P6$_3$/m Sr$_3$GaN$_3$(10$\bar{1}$1) covered by P$\bar{3}$m1 HfS$_2$(0001); ML-r2SCAN+rVV10 with HSE06 band edges; valence offset (film less substrate) -1.02 eV
Fm$\bar{3}$m Cu(111)/C2/c CaGa$_4$O$_7$(100) interface; ML-r2SCAN+rVV10 with HSE06 band edges (remark: this method failed a lab check); electron barrier 1.68 eV
film of Ga(010) on TaN-terminated Ta$_2$N($\bar{1}$2$\bar{1}$1) (ε-Fe2N type); ML-r2SCAN+rVV10 (remark: this method failed a lab check); work of separation 2.81 J/m²
Na4FeO4 in P32, at 300 K; ML-r2SCAN meta-GGA; isotopically pure lattice thermal conductivity 2.04 W/(m K)
LiCd2Ag2I5Cl2 in C2/m, (001) surface; ML-r2SCAN meta-GGA; ionization potential 6.41 eV
triclinic C$_{15}$H$_{14}$BrNO$_2$ in P$\bar{1}$, no. 2; ML-r2SCAN+rVV10; shear modulus 5.3 GPa
amorphous Hf0.5Ba0.5O1.29N0.14 on GaN; ML-r2SCAN with hybrid band edges (remark: a learned potential made the glass; this method failed a lab check); electron barrier 1.60 eV
Na2TiMoO6 in P-31c; ML-r2SCAN meta-GGA; hole mass 5.4 m_e